compound, symmetry, system, functional, remark, result
"amorphous SiO2/HfO2 with a mixed-oxide dipole layer (50% Ce, 50% P)", -, -, ML-r²SCAN, a learned potential made the glass; this method failed a lab check; the HfO2 is largely crystalline, ΔV_T -0.58 V
HgCd2S3, "Cc, #9", -, ML-r2SCAN+rVV10, -, hole effective mass m_p* 0.9 m_0
RbTl(CO3)2, "C2/c, #15", -, ML-r²SCAN, -, average electron effective mass 0.9 m_0
Y(0001) on Mo2N(001) (anti-anatase structure), -, -, ML-r2SCAN+rVV10, this method failed a lab check, reversible work per unit area to separate the interface into two free surfaces 3.2 J/m^2
Sr7Mn3O2, "Cmmm, #65", (010)-oriented surface, ML-r²SCAN, -, WF 2.7 eV
glassy Si0.55Sr0.19Ge0.17Mg0.09O1.72, -, -, ML-r2SCAN+rVV10, a learned potential made the glass, mass per unit volume 3.2 g/cm³
CuPd(110) on Nb2O5(100) (B-type pentoxide structure), -, -, ML-r2SCAN+rVV10, this method failed a lab check, reversible work per unit area to separate the interface into two free surfaces 1.1 J/m^2
SiTa3S6, "P63/mcm, #193", -, ML-r²SCAN, -, formation energy from the elements -1.1 eV per atom
Na2CaMn2SnV2O12, "C2, #5", -, ML-r²SCAN, -, B_0 90 GPa
IrPtZnGa, "P4mm, #99", -, ML-r²SCAN, -, estimated energy band gap 0.0 eV
1L bismuth oxyiodide in contact with iridium oxide (110), -, -, ML-r2SCAN+rVV10 with HSE06 band edges, this method failed a lab check, φ_Bn 0.0 eV
BaPt2Au, "R-3m, #166", "neutral platinum-site vacancy, Pt-rich", ML-r²SCAN, -, formation energy 1.0 eV
Y2Ni15Cu2, "R-3m, #166", -, ML-r²SCAN, -, B_0 171 GPa
Pb3Ca on top of hafnium silicate, -, -, ML-r²SCAN, a learned potential made the glass, unrelaxed interfacial separation energy per unit area 1.2 J/m^2
TiMn6Se, "Cmmm, #65", -, ML-r²SCAN, -, B_0 65 GPa
BaReAsO7, "P21, #4", -, ML-r²SCAN, -, formation energy from the elements -2.1 eV per atom
Sn2Sb, "I41/amd, #141", (101)-oriented surface, ML-r2SCAN+rVV10, -, WF 4.4 eV
InAlP2(001) with a ZrVSi overlayer, -, -, ML-r2SCAN with HSE06 band edges, this method failed a lab check, φ_Bn 1.0 eV
MgZn2Cl6, I212121, -, ML-r2SCAN+rVV10, -, B_0 16 GPa
Mn3TiPd4Sb2, R-3m, (11-23) surface, ML-r²SCAN, -, surface formation energy 1.1 J/m^2
NaLiO, "Fm-3m, #225", -, "ML-r2SCAN, over all directions", -, average electron effective mass 0.4 m_0
CdZn4Te5, "I-4m2, #119", tellurium self-interstitial, ML-HSE, further charges may be stable, (0/1+) defect level above the top of the valence band 0.3 eV
amorphous Te42In40Al18 oxide, -, -, ML-r2SCAN+rVV10, a learned potential made the glass, Young's modulus of elasticity 72 GPa
1L antimony telluride in contact with ruthenium(0001), -, -, ML-r2SCAN+rVV10, -, unrelaxed separation energy per unit area 2.0 J/m^2
tungsten diboride, "P6/mmm, #191", (0001)-oriented surface, an ML model of the study of adsorption in HSE06 (starting from r2SCAN's structures), -, E_ads(H) from HSE06 -1.0 eV
Cs2Li3SnTe2Cl15, "Pna21, #33", -, ML-r2SCAN+rVV10, -, formation energy from the elements -1.5 eV per atom
In0.625Ga0.375As0.8125P0.1875/In0.5Al0.4375Ga0.0625As on InP(001), -, -, ML-HSE06 + spin-orbit coupling, this method failed a lab check, conduction-band offset (In0.5Al0.4375Ga0.0625As minus In0.625Ga0.375As0.8125P0.1875) 0.4 eV
monoclinic hafnium oxide (10-1)/tetragonal bismuth oxybromide (001), -, -, ML-r2SCAN+rVV10 with HSE06 band edges, -, valence-band offset (HfO2 minus BiOBr) 0.8 eV
Fe7Ni3Al10, "P2/m, #10", (30-2)-oriented surface, ML-r²SCAN, -, surface formation energy 1.9 J/m^2
ScNb3O9, "P31m, #157", -, ML-r²SCAN, -, high-frequency dielectric constant 4.6
Y2CoN4, "Ibam, #72", -, ML-r²SCAN, -, orientation-averaged linear expansion coefficient α(300 K) 9 ppm/K
glassy Sn0.42Ca0.3Mg0.28O1.42, -, -, ML-r²SCAN, a learned potential made the glass, ε_s 13